Machine-learning estimates, not calculations

Task: estimate the ML-r2SCAN+rVV10 result for Pm-3m Ba3SnO(100) on Fm-3m LaSe(100).
Answer: work of separation per unit area 1 J m⁻²

Q: What does ML-r2SCAN+rVV10 give for the LuMg(110)/TiSi2(010) [Fddd] interface?
A: The work of separation per unit area is 2.6 J m⁻².

Task: estimate the ML-r2SCAN+rVV10 result for the Cu2SiS3(010)/tetragonal HfO2(100) interface.
Answer: work of separation per unit area 1.6 J m⁻²

Q: What does ML-r2SCAN+rVV10 give for the NbB2(10-11)/MgCu2(110) interface?
A: The work of separation per unit area is 2.6 J m⁻².

Q: What does ML-r2SCAN+rVV10 give for P4/mbm Hf3Si2(100) on Fm-3m HgPo(100)?
A: The work of separation per unit area is 2.3 J m⁻².

Task: estimate the ML-r2SCAN+rVV10 result for the Nb2Se(001)/YSi(111) interface.
Answer: work of separation per unit area 1.4 J m⁻²

Q: What does ML-r2SCAN+rVV10 give for the Nb4O5(100)/TiNiSn(110) interface (remark: this method failed a lab check: work of separation)?
A: The work of separation per unit area is 3 J m⁻².

Q: What does ML-r2SCAN+rVV10 give for the HgPo(100)/ThSe(100) interface?
A: The work of separation per unit area is 1.7 J m⁻².

Task: estimate the ML-r2SCAN+rVV10 result for the TiRu(100)/Ag2F(01-11) interface.
Answer: work of separation per unit area 3.4 J m⁻²

Q: What does ML-r2SCAN+rVV10 give for the NiAl(111)/NaInS2(10-11) interface (remark: this method failed a lab check: work of separation)?
A: The work of separation per unit area is 1.3 J m⁻².

Task: estimate the ML-r2SCAN+rVV10 result for Ibam Ti6Ge5(010) on Pm-3m TmAu(100).
Answer: work of separation per unit area 2.9 J m⁻²

Task: estimate the ML-r2SCAN+rVV10 result for Im-3m W(110) on P21/m TiS3(10-1) (remark: this method failed a lab check: work of separation).
Answer: work of separation per unit area 3.2 J m⁻²

Task: estimate the ML-r2SCAN+rVV10 result for P63/mmc Hf(10-10) on P6/mmm SrPd5(11-21).
Answer: work of separation per unit area 4.3 J m⁻²

Q: What does ML-r2SCAN+rVV10 give for the V3Sb(100)/Pt2Ge(10-10) interface?
A: The work of separation per unit area is 4.2 J m⁻².

Q: What does ML-r2SCAN+rVV10 give for the SnO2(100)/BiNbO4(110) interface?
A: The work of separation per unit area is 1.6 J m⁻².

Q: What does ML-r2SCAN+rVV10 give for Ibam SiS2(010) on I4/mmm Rb2HgO2(101)?
A: The work of separation per unit area is 0.2 J m⁻².

Task: estimate the ML-r2SCAN+rVV10 result for the LaTaO4(100)/NaLuS2(10-14) interface.
Answer: work of separation per unit area 1.2 J m⁻²

Task: estimate the ML-r2SCAN+rVV10 result for the V2C(010)/TiC(100) interface.
Answer: work of separation per unit area 3.5 J m⁻²

Task: estimate the ML-r2SCAN+rVV10 result for Fm-3m AgBr(110) on Im-3 IrAs3(110).
Answer: work of separation per unit area 1 J m⁻²

Task: estimate the ML-r2SCAN+rVV10 result for the Pd(111)/CuInS2(101) interface (remark: this method failed a lab check: work of separation).
Answer: work of separation per unit area 1.9 J m⁻²

Task: estimate the ML-r2SCAN+rVV10 result for the ThGe(100)/RuB2(001) interface.
Answer: work of separation per unit area 2.9 J m⁻²

Q: What does ML-r2SCAN+rVV10 give for the RbCl(100)/MgCN2(01-12) interface?
A: The work of separation per unit area is 0.3 J m⁻².

Q: What does ML-r2SCAN+rVV10 give for the GaAs(110)/NaMgF3(010) interface?
A: The work of separation per unit area is 0.3 J m⁻².

Q: What does ML-r2SCAN+rVV10 give for the Ta2Se(001)/monoclinic ZrO2(11-1) interface (remark: this method failed a lab check: work of separation)?
A: The work of separation per unit area is 0.4 J m⁻².

Q: What does ML-r2SCAN+rVV10 give for C40-type VSi2(11−21) with a Cr(110) overlayer (remark: this method has passed no lab check, and failed one on pairs that react)?
A: The interface separation energy is 4.2 J m⁻².

Task: estimate the ML-r2SCAN+rVV10 result for the PdCoO2(01-12)/MoO3(100) interface (remark: this method failed a lab check: work of separation).
Answer: work of separation per unit area 0.7 J m⁻²

Task: estimate the ML-r2SCAN+rVV10 result for the PdTe2(0001)/Ti2AlC(0001) interface.
Answer: work of separation per unit area 3.1 J m⁻²

Q: What does ML-r2SCAN+rVV10 give for the YGa2(10-11)/RbYS2(0001) interface (remark: this method failed a lab check: work of separation)?
A: The work of separation per unit area is 0.3 J m⁻².

Q: What does ML-r2SCAN+rVV10 give for the ZrSi(111)/CuInS2(101) interface (remark: this method failed a lab check: work of separation)?
A: The work of separation per unit area is 1.3 J m⁻².

Q: What does ML-r2SCAN+rVV10 give for the TaNi2(110)/CoPt(101) interface?
A: The work of separation per unit area is 5 J m⁻².

Q: What does ML-r2SCAN+rVV10 give for the CuAl2(110)/Ta2B(001) interface?
A: The work of separation per unit area is 3.5 J m⁻².

Task: estimate the ML-r2SCAN+rVV10 result for Pm-3m Ti3InN(110) on Pm-3m VRh3(110).
Answer: work of separation per unit area 5.5 J m⁻²